Surrogate-model predictions for real and hypothetical materials (not calculations).

Crystal, Symmetry, Method, First (lowest) plasmon energy [eV]
ScAl11Ga, C2/m, ML-r²SCAN, 15
Y2AuZn3Al4, P-4m2, ML-r²SCAN, 14
LaMgCu, P-62m, ML-r²SCAN, 11
Zr4NiO3, I4/mmm, ML-r²SCAN, 14